However they are worded, all statements below give machine-learned estimates of the named method's results, not calculations or measurements. Some random noise has been added.

The predicted segregation energy (minimum dopant energy over interface sites minus its energy within the semiconductor) for antimony on a host lattice site at an interface site in the Cu/Si (111) stack (remark: an idealized interface), using estimated r2SCAN, is -1.2 eV.
If estimated r2SCAN is used for substitutional phosphorus on the Ge site at the interface between Ni3Sn4 and Ge (110) (remark: an idealized interface), the resulting interfacial dopant segregation energy is -1.3 eV.
This section concerns one manganese atom in an interstitial position at the Nb3Ga/Si (111) interface (remark: an idealized interface), whose energy of segregation (dopant at the optimal interface site minus dopant in the semiconductor) in estimated r2SCAN is -2.7 eV.
Checked the estimated r2SCAN interface segregation energy for the Ca/SiGe (110) interface with a single nitrogen atom replacing Si (remark: an idealized interface) and got -1.7 eV.
For nickel at an interstitial site at the junction of Bi and SiGe (001) (remark: an idealized interface), estimated r2SCAN gives the interface segregation energy (referenced to the dopant inside the semiconductor, negative if the best interface site attracts it) as -0.3 eV.
